Rough figures, taken from calculations and perturbed at random

m-ZrO2, complex formed by C replacing O and C replacing O (C_O–C_O); approximate hybrid DFT (HSE06) (remark: a level of C_O–C_O may be missing); donor level (+1/0) above Ev 3.81 eV
polar orthorhombic HfO2 (Pca21, #29), Lu replacing Hf (Lu_Hf); approximate hybrid DFT (HSE06) (remark: the host may rearrange around Lu_Hf(+1)); donor level (+1/0) above Ev 0.22 eV